compound & space group & case & method & adsorption energy of C by RPBE [eV] \\
\hline
Mg3Pd20Si6 (magnesium palladium silicide) & F-43m & (210) surface plane & ML-RPBE & 3.16 \\